Properties predicted by machine learning for materials that may not exist (not calculations):

When Pt2Si on AlGaN2(000-1) is calculated with ML-r2SCAN meta-GGA, the interface energy is 1.7 J m⁻². When the CdS(10-10)–V3Pt interface is calculated with ML-r2SCAN meta-GGA, the interface energy is 0.9 J m⁻². When the CdZnTe2(001)–TiAl3 interface is calculated with ML-r2SCAN meta-GGA, the interface energy is 1.0 J m⁻². When the CdTe(001)–TiGe2 interface is calculated with ML-r2SCAN meta-GGA, the interface energy is 0.9 J m⁻². We ran ML-r2SCAN meta-GGA on the AlN(0001)–SrVO3 interface and found that its interface energy is -1.8 J m⁻². We ran ML-r2SCAN meta-GGA on the CdTe(001)–NbIr interface and found that its interface energy is 1.1 J m⁻². We ran ML-r2SCAN meta-GGA on the 4H-SiC(0001)–Nb2Se3 interface and found that its interface energy is 2.1 J m⁻². When TiB2 on c-BN(001) is calculated with ML-r2SCAN meta-GGA, the interface energy is 3.7 J m⁻². When the AlAs(001)–MoIr3 interface is calculated with ML-r2SCAN meta-GGA, the interface energy is 1.1 J m⁻². When InBi on Si(110) is calculated with ML-r2SCAN meta-GGA, the interface energy is 0.7 J m⁻². We ran ML-r2SCAN meta-GGA on the β-Ga2O3(010)–Ho interface and found that its interface energy is -6.2 J m⁻². We ran ML-r2SCAN meta-GGA on Mo2N on AlGaN2(10-10) and found that its interface energy is 1.8 J m⁻². We ran ML-r2SCAN meta-GGA on the c-BN(001)–MnSi interface and found that its interface energy is 4.6 J m⁻². When the InGaP2(001)–AuIn2 interface is calculated with ML-r2SCAN meta-GGA, the interface energy is 0.7 J m⁻². When the ZnO(0001)–TiZn3 interface is calculated with ML-r2SCAN meta-GGA, the interface energy is -1.1 J m⁻². We ran ML-r2SCAN meta-GGA on the InP(100)–HfSi interface and found that its interface energy is 0.6 J m⁻². When YGa6 on ZnSe(001) is calculated with ML-r2SCAN meta-GGA, the interface energy is -0.4 J m⁻². We ran ML-r2SCAN meta-GGA on AuSn on ZnS(110) and found that its interface energy is 0.8 J m⁻². When the GaN(000-1)–Ni3B interface is calculated with ML-r2SCAN meta-GGA, the interface energy is 2.0 J m⁻². We ran ML-r2SCAN meta-GGA on Ta2AlC on ZnS(001) and found that its interface energy is 0.2 J m⁻². When the AlN(10-10)–ErPt2 interface is calculated with ML-r2SCAN meta-GGA, the interface energy is 1.6 J m⁻². When the GaSb(100)–PdCoO2 interface is calculated with ML-r2SCAN meta-GGA, the interface energy is -2.2 J m⁻². We ran ML-r2SCAN meta-GGA on the InGaP2(110)–YPd3 interface and found that its interface energy is 0.1 J m⁻². We ran ML-r2SCAN meta-GGA on the AlGaN2(0001)–RuZn3 interface and found that its interface energy is 1.3 J m⁻².